These calculated values have been blurred a little, so none is exact.

Going by approximate r²SCAN, the upper bound on the migration barrier (in all three dimensions) for migration of the Mg(Hf)–V(Hf) pair in polar orthorhombic HfO2 (charge state -6) (remark: The guest and the vacancy have formal charges of one sign, so they may repel, and be kept together only by the definition) should be 3.9 eV.
For migration of the Se(Si)–V(Si) pair in 4H-CSi (charge state -2), the upper bound on the migration barrier (in all three dimensions) at the approximate r²SCAN level of theory is about 5.69 eV.
What does approximate r²SCAN give for the upper bound on the migration barrier (in all three dimensions) of copper hopping between interstitial positions in ordered zinc-blende As2GaIn (charge state +1) (remark: The lowest form's or the saddle's largest moves, in the smaller cell and then in HSE06, add up to over 0.8 Å, so HSE06's value is less sure)? 0.68 eV.
If you need the upper bound on the migration barrier (in all three dimensions) for migration of the F(O)–V(O) pair in rhombohedral LiO3Ta (charge state +1), approximate r²SCAN gives 1.9 eV.
